Values estimated by a neural network for materials that may not exist (not first-principles results).

monoclinic Ni3FeNb8Zr3Hf (No. 5) by ML-r2SCAN -> E_form -0.10 eV per atom
film of MnSi3 on a-HfSiO4, with 4.5 interfacial O atoms per nm² by ML-r2SCAN (remark: a learned potential made the glass; this method failed a lab check) -> Φm,eff 4.51 eV